Machine-learning estimates for possibly hypothetical materials

crystal  theory  Gibbs energy of GB segregation [eV]
magnesium in copper at 700 K  ML-DFT-r2SCAN  -0.45
Ti in Ir at 400 K  ML-DFT-r2SCAN  -0.24
tin in palladium at 900 K  ML-DFT-r2SCAN  -0.22
oxygen in silver at 450 K  ML-DFT-r2SCAN  -0.40
manganese in aluminum at 400 K  ML-DFT-r2SCAN  -0.10
vanadium in nickel at 500 K  ML-DFT-r2SCAN  -0.19
Rh in Pt at 400 K  ML-DFT-r2SCAN  0.06
nitrogen in aluminum at 550 K  ML-DFT-r2SCAN  -0.36
Ca in Ti at 400 K  ML-DFT-r2SCAN  -0.36
bismuth in platinum at 400 K  ML-DFT-r2SCAN  -0.76
tellurium in aluminum at 900 K  ML-DFT-r2SCAN  -1.07
cadmium in titanium at 700 K  ML-DFT-r2SCAN  -0.26
Se in Al at 650 K  ML-DFT-r2SCAN  -0.89
tin in tungsten at 600 K  ML-DFT-r2SCAN  -1.55
Br in Cu at 500 K  ML-DFT-r2SCAN  -1.15
potassium in ruthenium at 700 K  ML-DFT-r2SCAN  -1.71